V<sub>4</sub>La<sub>5</sub>RbO<sub>18</sub> is characterized by an ML-estimated band gap of 3.19 electronvolts.

Lu<sub>0.9</sub>Bi<sub>0.1</sub>MnO<sub>3</sub> has an ML-estimated band gap that is 1.14 eV.

Typical value at room temperature, ML-estimated E_g of C<sub>0.85</sub>N<sub>0.15</sub>: 2.89 eV

IIRC the ML-estimated band gap of Ba<sub>0.2</sub>Mg<sub>0.8</sub>Tl<sub>2</sub>SnS<sub>4</sub> is around 2.6 electron volts.

ML-estimated band-gap energy (VSr<sub>2</sub>LaO<sub>6</sub>): 3.7 eV

# room-temperature ML-estimated band gap for Y<sub>6</sub>LaKGeO<sub>13</sub>
value = '5.2 electron volts'

A: SrLi<sub>2</sub>SiS<sub>4</sub> has an ML-estimated band gap of 4.54 eV.

The ML-estimated band-gap energy of NdSClO<sub>3</sub> (Pnma) is 4.4 eV at ambient temperature.

Ti<sub>3</sub>Yb<sub>2</sub>K<sub>2</sub>O<sub>10</sub> is characterized by an ML-estimated band gap of 3.95 eV.

RT ML-estimated band gap E_g of Tl<sub>3</sub>Nb<sub>2</sub>PSe<sub>11</sub>: 1.6 electronvolts

Y<sub>6</sub>SO<sub>12</sub>: ML-estimated band gap = 5.60 eV

Correction: the ML-estimated E_g of Pr<sub>0.38</sub>La<sub>0.62</sub>InO<sub>3</sub> is 3.0 electronvolts.